Approximate values from a learned model for known or invented materials (not simulated directly)

## a-HfO2 with a crystalline TiZrC2 metal gate
ML-r²SCAN results
remark: a learned potential made the glass; this method failed a lab check
effective work function: 4.69 eV